Estimates for ideal, clean interfaces

When Ir3Si(110) [I4/mcm] grown on RuB2(110) [Pmmn] is calculated with estimated r2SCAN+rVV10, the work of separation W_sep is 4.82 J m⁻². When Fm-3m HfN(100) on Fm-3m YSb(100) is calculated with estimated r2SCAN+rVV10, the work of separation W_sep is 1.36 J m⁻². We ran estimated r2SCAN+rVV10 on PdGe(101) [Pnma] grown on TaB2(10-11) [P6/mmm] and found that its work of separation W_sep is 2.14 J m⁻². When Ta5Si3(110) [I4/mcm] grown on Nb5Si3(110) [I4/mcm] is calculated with estimated r2SCAN+rVV10, the work of separation W_sep is 6.03 J m⁻². We ran estimated r2SCAN+rVV10 on TaNi2(110) [I4/mmm] grown on YGa2(10-11) [P6/mmm] and found that its work of separation W_sep is 3.14 J m⁻². We ran estimated r2SCAN+rVV10 on Ta(110) [Im-3m] grown on HfGe2(021) [Cmcm] and found that its work of separation W_sep is 3.64 J m⁻². We ran estimated r2SCAN+rVV10 on PtSn2(110) [Fm-3m] grown on Pt2Ge(11-21) [P-62m] and found that its work of separation W_sep is 2 J m⁻². When Fd-3m NdMg2(110) on R-3m RbHoO2(0001) is calculated with estimated r2SCAN+rVV10 (remark: this method failed a lab check: work of separation), the work of separation W_sep is 0.26 J m⁻². We ran estimated r2SCAN+rVV10 on Ag2O(100) [Pn-3m] grown on ThCu2P2(0001) [P-3m1] and found that its work of separation W_sep is 1.45 J m⁻². We ran estimated r2SCAN+rVV10 on HfN(100) [Fm-3m] grown on IrO2(100) [P42/mnm] and found that its work of separation W_sep is 4.19 J m⁻². We ran estimated r2SCAN+rVV10 on ThRh3(100) [Pm-3m] grown on NbB2(0001) [P6/mmm] and found that its work of separation W_sep is 5.85 J m⁻². We ran estimated r2SCAN+rVV10 on Pnma Cr3C2(001) on P63mc ZnO(11-20) (remark: this method failed a lab check: work of separation) and found that its work of separation W_sep is 2.76 J m⁻². When polar orthorhombic hafnia-type ZrO2(100) with a Cu3Au(111) overlayer is calculated with estimated r2SCAN+rVV10 (remark: this method failed a lab check: a work of adhesion's change between two substrates), the work of separation W_sep is 0.81 J m⁻². We ran estimated r2SCAN+rVV10 on Nb2C(201) [Pnma] grown on CrCl3(0001) [R-3] (remark: this method failed a lab check: work of separation) and found that its work of separation W_sep is 0.63 J m⁻². We ran estimated r2SCAN+rVV10 on As2Se3(010) [P21/c] grown on BN(0001) [P63/mmc] and found that its work of separation W_sep is 0.25 J m⁻². We ran estimated r2SCAN+rVV10 on Bi(0001) [R-3m] grown on Ru5Si3(010) [Pbam] and found that its work of separation W_sep is 1.71 J m⁻².